TiZr on an Al2O3 substrate by ML-DFT (r2SCAN) (remark: a learned potential made the glass) -> unrelaxed work of separation 3.97 J/m²
β-Al0.75In0.5Ga0.75O3/β-Ga1.75In0.25O3 heterojunction on β-Al1.25In0.25Ga0.5O3(−201) by an ML model of a dielectric-dependent hybrid + spin-orbit coupling (remark: this method failed a lab check) -> hole barrier from β-Al0.75In0.5Ga0.75O3 into β-In0.25Ga1.75O3 0.16 eV
Mn2VO4(110) surface [Imma, orthorhombic] by ML-RPBE -> ΔE_CO* (RPBE) -0.43 eV
RhSi2(10-13) surface [P3m1, trigonal] by ML-RPBE -> ΔE_CO* (RPBE) -0.67 eV
Fd-3m LuIr2(111) on P213 RuSi(100) by ML-r2SCAN+rVV10 with HSE06 band edges (remark: this method failed a lab check) -> Schottky barrier to the conduction band 0.44 eV
AlP0.5625As0.4375/In0.0625Al0.9375As0.5P0.5 heterojunction on AlAs0.125P0.875(001) by ML-HSE06 + spin-orbit coupling (remark: this method failed a lab check) -> electron barrier from AlAs0.4375P0.5625 into In0.0625Al0.9375As0.5P0.5 0.03 eV
non-crystalline SrO-WO3-SiO2 (31 mol% WO3 and 23 mol% SiO2, balance SrO) by ML-r2SCAN with HSE06's shift (remark: a learned potential made the glass; this method failed a lab check) -> predicted optical gap E_opt from Tauc extrapolation 4.75 eV
non-crystalline HfO2-SiO2-ZrO2-Ta2O5 (26.3 mol% SiO2, 10.5 mol% ZrO2 and 5.3 mol% Ta2O5, balance HfO2) by ML-r2SCAN+rVV10 (remark: a learned potential made the glass) -> mass density (ρ) 7.04 g/cm³
CaYInO4(110) surface [P4122, tetragonal] by ML-DFT (r2SCAN) -> ionisation energy 5.16 eV
SrWO4 [I41/a] by ML-DFT (r2SCAN) -> αV/3 at 300 K 11.8 ×10⁻⁶ K⁻¹
RbLaNb2O7 [Imma] by ML-hybrid DFT (HSE06) -> ε_inf 4.02
La3Sm3Y2N8 [I-43m, cubic] by ML-DFT (r2SCAN) (remark: without LO-TO splitting) -> highest Γ-point phonon frequency 518 cm⁻¹
Ca2TeO5 [C2/c, monoclinic] by ML-DFT (r2SCAN) -> electron effective mass m* 0.57 mₑ
BaAgZn2Ga [Imm2, orthorhombic] by ML-DFT (r2SCAN) -> predicted bandgap 0.00 eV
monolayer Bi2Se3 on Pd(111) by ML-r2SCAN+rVV10 with HSE06 band edges (remark: this method failed a lab check) -> Schottky barrier to the conduction band -0.49 eV
Be9SbRh2 [C2/m, monoclinic] by ML-DFT (r2SCAN) -> αV/3 at 300 K 10.4 ×10⁻⁶ K⁻¹
CuZn(110) on CaO(001) (rock salt structure) by ML-r2SCAN+rVV10 with HSE06 band edges -> Schottky barrier to the conduction band 2.93 eV
Tm3Ti3Sn2Br3O11 [R3m, rhombohedral] by ML-hybrid DFT (HSE06) (remark: 4f levels left out) -> predicted bandgap 2.30 eV
Ba3PbTe4(011) surface [Pmmm, orthorhombic] by ML-r2SCAN+rVV10 -> ionisation energy 4.64 eV
Ge2Hf9Te6(21-31) surface [P-62m, hexagonal] by ML-DFT (r2SCAN) -> work function 3.78 eV
Nd5Ti4In2Se4N4 [I4/mmm, tetragonal] by ML-DFT (r2SCAN) -> E_form -1.61 eV per atom
Na2SeS3 [Cmc21], (110) surface, from the bulk band edges by ML-r2SCAN+rVV10 -> ionisation energy 5.50 eV
In2Cu3SbMoPdO11 [Cmmm, orthorhombic] by ML-DFT (r2SCAN) -> predicted bandgap 0.19 eV
Na2Mn6AlFe4Sn3O22 [P-1, triclinic] by ML-hybrid DFT (HSE06) -> ε_inf 4.67
Ba6SrCa2Al6O18 [R-3m] by ML-DFT (r2SCAN) -> hole effective mass mh* 6.3 mₑ
MnLa2GeO6 [R3, rhombohedral] by ML-r2SCAN+U -> electron effective mass m* 0.94 mₑ
OsO2 on InAlP2(001) by ML-DFT (r2SCAN) -> interface energy per unit area -3.28 J/m²
L21 ScPd2Ga, Ga_Sc–Sc_Ga double antisite, charge: 0 by ML-DFT (r2SCAN) -> swap energy ΔE_swap for two nearby atoms 1.06 eV
Hf2MnIr(010) surface [Pmm2, orthorhombic] by ML-DFT (r2SCAN) -> γ_surf 2.24 J/m²
non-crystalline B52Mo46P2 by ML-DFT (r2SCAN) (remark: a learned potential made the glass) -> mass density (ρ) 7.87 g/cm³
bcc Nb(110) grown on cubic SrZrO3(100) by ML-r2SCAN+rVV10 (remark: this method failed a lab check) -> separation work 1.82 J/m²
Sr2ZnSi3Tc9C6 [Fmmm, orthorhombic] by ML-DFT (r2SCAN) -> rigidity modulus 81 GPa